Provenance: each value below was estimated by a machine-learned model emulating the named method, and none was calculated or measured. Some random noise has been added.

Evaluating the complex binding energy for neutral pair from neutral constituents (> 0 is attractive) for a Zr_Sr-Bᵢ pair in antiferrodistortive strontium titanium trioxide with ML-estimated HSE06 gives about 0.64 eV.
The value we adopt for the ML-estimated r²SCAN interfacial work of separation of the In(101)/Hf-ended orthorhombic perovskite-structured SrHfO<sub>3</sub>(101) interface after the addition of a sheet density of 1.3e15 B atoms per cm² (remark: not checked against measurements) is about 0.6 J m-2.
Checked the ML-estimated HSE06 sequential binding energy (energy with which the preformed neutral cluster holds one further neutral interstitial) for the C_i defect trapped by a vacancy decorated with three Se on adjacent substitutional sites in Ge (germanium) and got 1.1 eV.
Property: binding energy (positive if they attract) (between neutral defects); system: a defect pair of cobalt at an interstitial site and platinum at an interstitial site (Co_i–Pt_i) in rutile stannic oxide; ML-estimated HSE06 value: 0.5 eV.
For reference, the ML-estimated r2SCAN+rVV10 relaxed work of separation (cost per unit area of detaching the film, with the impurity on the more favourable face) for B-ended aluminium diboride-structured ScB<sub>2</sub>(11-21) covered first with F at 1/3 monolayer coverage and then with W(110) (remark: this method has passed no lab check, and failed one on pairs that react) is 2.7 J m-2.
[ML-estimated r²SCAN] The minimum segregation energy (interface minus semiconductor interior, at the most favourable site) for interstitial Na at an interface site in the HfGe (FeB type)/SiGe(001) stack (remark: an idealized interface) is -1.8 eV.
Applied to the Ru_i defect where Rh meets Si(111) (remark: an idealized interface), ML-estimated r²SCAN gives the interface segregation energy (lowest-energy interface site minus semiconductor bulk site) as -3.1 eV.
Note that the ML-estimated HSE06 binding energy (positive if bound) for neutral defects for Sb on O's site next to interstitial H in hexagonal La2O3 (P-3m1) is 3.2 eV.
ML-estimated r²SCAN puts the segregation energy (best interface site versus semiconductor bulk, negative values favour pile-up) for one Cl atom in an interstitial position in the interfacial region of TaSi<sub>2</sub>/Ge(110) (remark: an idealized interface) at -2.7 eV.
If ML-estimated HSE06 is used for the complex formed when an interstitial Mo atom joins a vacant site bordered by two B in substitutional positions in diamond-cubic Ge, the resulting incremental binding energy (separate cluster and interstitial minus the combined complex, all neutral) is about 4.8 eV.
ML-estimated HSE06 predicts the binding energy of the complex (isolated defects minus complex) for neutral defects for the Mg$_\text{Si}$–S$_\text{Si}$ center in diamond cubic Si to be about 3.1 eV.
For the Eb (energy released on pairing) for neutral pair from neutral constituents of Nb on a lattice site adjacent to Sn on a lattice site in diamond-cubic Ge (Fd-3m), ML-estimated HSE06 yields 0.34 eV.
Entry for the Hf(0001)/HfO<sub>2</sub>(111) (baddeleyite type) stack with H at 0.44 monolayer coverage between the layers (remark: not checked against measurements): ML-estimated r²SCAN impurity-modified work of separation = 1.2 J m-2.
Evaluating the interface segregation energy (referenced to the dopant inside the semiconductor, negative if the best interface site attracts it) for interstitial Co at the Si(001) face beneath a layer of Gd (remark: an idealized interface) with ML-estimated r²SCAN gives -3.1 eV.
For the Mo<sub>2</sub>B (relaxed from COD 1511240)/Si(001) heterointerface hosting an extra Nb atom between lattice sites (remark: an idealized interface), we find the ML-estimated r²SCAN minimum segregation energy (interface minus semiconductor interior, at the most favourable site) to be -2.1 eV.
According to ML-estimated r2SCAN+rVV10, the work of adhesion (energy per area to part the interface into relaxed surfaces, leaving the impurity where the energy is lower) for the NiAl(110)/fluorite-structured ThO<sub>2</sub>(111) junction incorporating 5.3e14 O atoms per square centimetre (remark: this method failed a lab check: a work of adhesion's change between two substrates) equals 1.2 J m-2.
